Output of a DFT surrogate (not calculations):

orthorhombic RhSc₈Sn₂ in No. 38 by ML-r²SCAN -> plasma energy ħω_p 1.63 eV